Surrogate-model predictions

rutile TiO2, +2 state of Fe_int | estimated r2SCAN | migration energy: 1.39 eV
In0.5Ga0.5As, with In and Ga in alternate (001) planes (the real alloy is mostly random), As-site F with an adjacent As vacancy with charge +1 | surrogate r2SCAN | energy barrier for diffusion (excluding formation): 2.39 eV
InP (F-43m), Be migration by the interstitial mechanism, zinc-blende, charge 0 | ML-predicted r2SCAN | rate-limiting migration barrier: 0.96 eV
Si (Fd-3m), +1 state of La on interstitial sites, diamond-cubic | surrogate HSE06 | migration barrier: 1.54 eV
wurtzite GaN, interstitial Pd in the +1 charge state | ML-HSE06 | kinetic barrier to long-range diffusion: 0.67 eV
Si3N4, mobile interstitial Ga in charge state -1, β-phase | ML-predicted r2SCAN | migration energy: 0.23 eV
4H-SiC, interstitial Cl atom with charge +3 | estimated r2SCAN | diffusion barrier: 2.18 eV
fcc Pt, He in interstitial configuration | ML-predicted r2SCAN | migration barrier: 0.55 eV
MoS2 (P63/mmc), P migration by the interstitial mechanism, bulk 2H, charge 0 | surrogate r2SCAN | long-range migration barrier: 0.83 eV
CdTe (F-43m), Br_i(-1), zinc-blende | ML-r2SCAN | rate-limiting migration barrier: 0.81 eV
zinc-blende ZnSe, interstitial Br, q = +1 | ML-r2SCAN | long-range migration barrier: 0.68 eV
MgO, Ge_Mg-V_Mg pair in the 0 charge state, rock-salt | ML-estimated r2SCAN | migration barrier: 2.64 eV
Y3Al5O12 (Ia-3d), Cl atom at an interstitial site [+3], garnet | ML-estimated r2SCAN | kinetic barrier to long-range diffusion: 1.8 eV
GaSb (F-43m), Cu hopping via vacancies, zinc-blende, on Ga's site, paired with a vacancy of Ga, charge +1 | estimated HSE06 | migration energy: 1.28 eV
monoclinic HfO2, S on interstitial sites [0] | surrogate r2SCAN | hopping barrier for long-range diffusion: 1.87 eV
bulk 2H-WSe2, Mo_int carrying total charge +1 | surrogate HSE06 | migration enthalpy: 1.36 eV